Predictions of a model fitted to DFT (not simulated directly):

crystal; space group; case; method; remark; result
YNi₅ on a 3C-SiC(001) substrate; -; -; ML-r²SCAN with HSE06 band edges; this method failed a lab check; Schottky barrier height for electrons 0.58 eV
Tl₃AlSb₂Te₂S₄; P2/m, No. 10; -; ML-r2SCAN meta-GGA; -; formation energy from the elements -0.51 eV atom⁻¹
Sr₄Bi₄Se₆S₃O(20-1) surface; C2/m, No. 12; -; ML-r²SCAN+rVV10; -; valence band maximum below the vacuum level 5.37 eV
CuZn(110) on MgWO4(010) (wolframite structure); -; -; ML-r²SCAN+rVV10 with HSE06 band edges; -; Schottky barrier height for electrons 0.96 eV
Gd₆CrSi₂S₁₄; P1, No. 1; point defect V_Si, optimal growth conditions for forming the defect; ML-r²SCAN+rVV10 with HSE06 band edges; further charges may be stable; formation energy with the Fermi level at midgap 1.60 eV
MgNi₄Ru; F-43m, No. 216; -; ML-r2SCAN meta-GGA; -; estimated band gap 0.00 eV
KZn₂RhSb₃O₁₁(OH); P-1, No. 2; -; ML-HSE06 hybrid DFT; -; estimated band gap 2.47 eV
Ca₉Pd₂Pt₄(100) surface; Amm2, No. 38; -; ML-DFT (PBEsol); -; WF 2.85 eV